Li2InAlTe4 (space group I-4); ML-r2SCAN+rVV10; estimated direct-gap volume deformation potential aV -0.18 eV
Sr6Zn3Si5S15O4 (space group C2/c, No. 15); ML-r²SCAN; estimated direct-gap volume deformation potential aV -2.55 eV
K4PaNb3O12 (space group Im-3m); ML-r²SCAN; estimated direct-gap volume deformation potential aV -2.15 eV
RbNa3DyBeAl3Te9 (space group P1, No. 1); ML-r2SCAN+rVV10 (remark: 4f levels left out); estimated direct-gap volume deformation potential aV 1.60 eV
NdYSb2O8 (space group I-4, No. 82); ML-r²SCAN (remark: 4f levels left out); estimated direct-gap volume deformation potential aV -3.80 eV
Sr(NH2)2 (strontium amide) (space group P21/c, No. 14); ML-r²SCAN; estimated direct-gap volume deformation potential aV -2.55 eV
LaC6N9 (lanthanum dicyanamide) (space group Cmcm, No. 63); ML-r²SCAN; estimated direct-gap volume deformation potential aV 0.20 eV
scheelite-type LiEuF4; ML-r²SCAN; estimated direct-gap volume deformation potential aV -0.46 eV
Ba2CuFeO3Se (space group P4/nmm, No. 129); ML-r²SCAN; estimated direct-gap volume deformation potential aV -3.74 eV
AcB2O4Br (space group P-1, No. 2); ML-r²SCAN; estimated direct-gap volume deformation potential aV -4.53 eV
CuAuGa2O4 (space group P-6m2, No. 187); ML-r²SCAN; estimated direct-gap volume deformation potential aV -4.73 eV
LiTe2La5F22 (space group Fmmm); ML-r²SCAN; estimated direct-gap volume deformation potential aV -0.10 eV